Estimated by a model fitted to DFT

compound; method; remark; work of separation [J/m²]
Cu₂CdSnTe₄(101) [I4̄2m] with an YZn(110) [Pm3̄m] overlayer; surrogate r2SCAN+rVV10; this method failed a lab check: work of separation; 2.13
Ru(0001) [P6₃/mmc] with a Nb₆C₅(111̄) [C2/m] overlayer; surrogate r2SCAN+rVV10; -; 4.04
Co₂MnSi(110) [Fm3̄m] with a NbGe₂(101̄0) [P6₂22] overlayer; surrogate r2SCAN+rVV10; -; 3.2
P63/mmc Zr(10-11) on Fm-3m Ag(100); surrogate r2SCAN+rVV10; -; 2.85
CaSnO₃(101̄4) [R3̄] with a Ni₃C(101̄4) [R3̄c] overlayer; surrogate r2SCAN+rVV10; this method failed a lab check: work of separation; 1.89
Cs₂TeBr₆(111) [Fm3̄m] with a Zr₂InN(0001) [P6₃/mmc] overlayer; surrogate r2SCAN+rVV10; this method failed a lab check: work of separation; 2.04
Ti(101̄0) [P6₃/mmc] with a Nb₃Si₂(111) [P4/mbm] overlayer; surrogate r2SCAN+rVV10; -; 4.68
NiS(112̄0) [R3m] with a CoSn₂(101) [I4/mcm] overlayer; surrogate r2SCAN+rVV10; -; 1.28
GeS(001) [Pnma] with an InBi(001) [P4/nmm] overlayer; surrogate r2SCAN+rVV10; this method failed a lab check: work of separation; 0.3
KYS₂(101̄1) [R3̄m] with a Ru(0001) [P6₃/mmc] overlayer; surrogate r2SCAN+rVV10; this method failed a lab check: work of separation; 1.34
LaCuO₂(011̄2) [R3̄m] with a SrS(100) [Fm3̄m] overlayer; surrogate r2SCAN+rVV10; -; 0.64
Bi(0001) deposited on lithiophosphate-structured Li₃PO₄(010); surrogate r2SCAN+rVV10; this method failed a lab check: a work of adhesion's change between two substrates; 0.26
ScAl₃(111) [Pm3̄m] with a WC(101̄1) [P6̄m2] overlayer; surrogate r2SCAN+rVV10; -; 3.62
BaTe₃(100) [P4̄2₁m] with a Tc(101̄0) [P6₃/mmc] overlayer; surrogate r2SCAN+rVV10; this method failed a lab check: work of separation; 2.39
Mg(0001) deposited on ζ-Fe2N-structured W₂C(101); surrogate r2SCAN+rVV10; this method has passed no lab check, and failed one on pairs that react; 2.66
TiN(100) [Fm3̄m] with a ScTe(101̄1) [P6₃/mmc] overlayer; surrogate r2SCAN+rVV10; -; 1.05
Im-3m Ta(110) on Fm-3m TbAs(100); surrogate r2SCAN+rVV10; -; 2.6
Ti₃AlC₂(0001) [P6₃/mmc] with a Hf(0001) [P6₃/mmc] overlayer; surrogate r2SCAN+rVV10; -; 4.41
InF₃(112̄0) [R3̄c] with a V(100) [Im3̄m] overlayer; surrogate r2SCAN+rVV10; this method failed a lab check: work of separation; 2.55
LiPd(0001) [P6̄m2] with a Co₂Si(100) [Pnma] overlayer; surrogate r2SCAN+rVV10; -; 3.14
HfO₂(210) [Pca2₁] with a SrMg(111) [Pm3̄m] overlayer; surrogate r2SCAN+rVV10; this method failed a lab check: work of separation; 1.71
Zr₅Al₃C(101̄0) [P6₃/mcm] with a Cs(100) [Im3̄m] overlayer; surrogate r2SCAN+rVV10; -; 0.9
BaTiO₃(100) [Amm2] with a Ca₃Ti₂O₇(100) [Cmc2₁] overlayer; surrogate r2SCAN+rVV10; -; 2.76
In(110) [I4/mmm] with a BaNb₄O₆(100) [P4/mmm] overlayer; surrogate r2SCAN+rVV10; -; 1.56
KAuO₂(011) [Pmmm] with a MoP₂(010) [Cmc2₁] overlayer; surrogate r2SCAN+rVV10; this method failed a lab check: work of separation; 0.64
CaNb₂O₆(010) [Pbcn] with a ZrO₂(110) [Fm3̄m] overlayer; surrogate r2SCAN+rVV10; -; 2.04
Al(100) [Fm3̄m] with an YB₄(110) [P4/mbm] overlayer; surrogate r2SCAN+rVV10; -; 2.7
HfH₂(101) [I4/mmm] with a Ni(111) [Fm3̄m] overlayer; surrogate r2SCAN+rVV10; -; 3.57
CaPtO₃(011) [Cmcm] with a KInTe₂(211) [I4/mcm] overlayer; surrogate r2SCAN+rVV10; -; 1.14
R-3m KSmS2(0001) on P63/mmc WS2(0001); surrogate r2SCAN+rVV10; -; 0.24
ZrO₂(001) [P4₂/nmc] with a KPrO₂(101̄4) [R3̄m] overlayer; surrogate r2SCAN+rVV10; -; 1.1
Sr₃P₂O₈(0001) [R3̄m] with a SiC₂N₄(111) [Pn3̄m] overlayer; surrogate r2SCAN+rVV10; -; 1.21